Machine-learning estimates, not calculations

When the Y_Zr-Zr_O associate in baddeleyite (ZrO2) is calculated with surrogate HSE06, the pair binding energy (Y_Zr¹⁻ + Zr_O²⁻ ⇌ (Y_Zr-Zr_O)³⁻, energy cost of separating the pair) is -0.1 eV.
We ran estimated HSE06 on N on O's site next to P on Hf's site in HfZrO4 (space group Pc) (an ordered alloy) (remark: shallow levels aren't counted) and found that its ε(2-/4-) − Ev is 5.25 eV.
When the Ga_Al-Ni_i associate in AlN is calculated with surrogate HSE06, the pair binding energy (neutral pair from neutral constituents, energy cost of separating the pair) is 0.12 eV.
When the Bi_Ge-Sb_Si associate in zinc-blende Si0.5Ge0.5 (space group F-43m) (ordered alloy structure) is calculated with ML-predicted HSE06, the pair binding energy (Fermi energy at the valence band edge, energy cost of separating the pair) is -0.43 eV.
When the Mg_In-O_As associate in CuAu-I ordered In0.5Ga0.5As (space group P-4m2) (ordered alloy structure) is calculated with ML-estimated HSE06, the pair binding energy (Fermi energy at the conduction band edge, energy cost of separating the pair) is 0.85 eV.
When the Ge_In-V_In associate in InP is calculated with ML-estimated HSE06 (remark: shallow levels aren't counted), the ε(0/1-) − Ev is 0.43 eV.
We ran surrogate r2SCAN on N_i migration in corundum Al2O3 (q = -1) and found that its migration barrier is 1.68 eV.
When the Ti_In-Ni_i associate in bixbyite In2O3 is calculated with ML-HSE06, the pair binding energy (Ti_In¹⁺ + Ni_i¹⁺ ⇌ (Ti_In-Ni_i)²⁺, energy cost of separating the pair) is -0.27 eV.
We ran surrogate HSE06 on Ga on O's site next to Sn on Si's site in α-quartz SiO2 (space group P3221) (remark: shallow levels aren't counted) and found that its Ec − ε(4+/3+) is 7.31 eV.
We ran estimated r2SCAN on migration of the Ag_Ti–V_Ti pair in rock-salt TiC and found that its migration barrier is 4.96 eV.
We ran surrogate HSE06 on the Al_Ge-S_O associate in α-quartz GeO2 and found that its pair binding energy (Fermi energy at mid-gap, energy cost of separating the pair) is 0.14 eV.
When P on Si's site next to W on C's site in 4H-SiC (space group P63mc) is calculated with estimated HSE06 (remark: shallow levels aren't counted), the ε(1+/0) − Ev is 2.93 eV.
When the Ga_Mg-Fe_i associate in MgO is calculated with surrogate HSE06 (remark: shallow levels aren't counted), the ε(0/1-) − Ev is 5.61 eV.
When N_i migration in polar orthorhombic HfO2 (q = +3) is calculated with ML-HSE06, the migration barrier is 1 eV.
We ran ML-estimated HSE06 on Ga_i migration in β-Si3N4 (q = -1) and found that its migration barrier is 0.22 eV.
We ran ML-predicted HSE06 on the C_La-F_O associate in hexagonal La2O3 and found that its pair binding energy (C_La³⁻ + F_O¹⁺ ⇌ (C_La-F_O)²⁻, energy cost of separating the pair) is 0.95 eV.